Crystal; Symmetry; Case; Functional; Result
MgEr₂O₄; I4/mmm, #139; at 300 K; ML-r2SCAN; frequency below which heat is carried (90%) 355 cm-1
Hg₁₅Cu₃₂PbSe₆₄; I-4, #82; -; ML-r2SCAN+U; size of the spin polarisation at Fermi level 3.6 %
Mg₉Mn₃P₈O₃₂; P-1, #2; -; ML-r2SCAN+U; Debye temperature 617 K
Sn₂CuSc₆; P-62m, #189; -; ML-r2SCAN; reflectance (450 nm) 41.6 %